Estimates, from a fitted model

pretty sure the ML-estimated static dielectric constant of Ba2DySb0.04Nb0.96Tb0.018O6.04 is 45.9

As discussed, the ML-estimated bandgap of Al3.92In0.08SiC4 is 2.1 electronvolts.

Moreover, Sm2In4CuO10 has an ML-estimated relative permittivity of 17.4.

NZr3 is characterized by an ML-estimated enthalpy of formation from the elements of -1.10 eV per atom.

Similarly, the ML-estimated formation enthalpy of Zr3Ir5 is -0.84 eV/atom.

ML-estimated shear modulus [Nd3InSb4] = 32.8 GPa

pretty sure the ML-estimated Debye temperature θ_D of MnSn2Te4 is 163 kelvin

Likewise, Cu2.94Ag0.06ClSe4 [I-42m, No. 121] possesses an ML-estimated transverse sound velocity v_T of 1.84 km/s.

The ML-estimated Debye temperature of Pd0.95Ni0.05 (room temperature) is 285 K.

KCl0.52Br0.48 is associated with an ML-estimated elastic constant C44 of 5.9 GPa.

Recall: the ML-estimated unit-cell parameter a of Y4LuGe12 (space group Im-3m, No. 229) is 8.31 Å.

Pd3Pb2S2 | ML-estimated linear thermal expansivity | 13.1 10⁻⁶ K⁻¹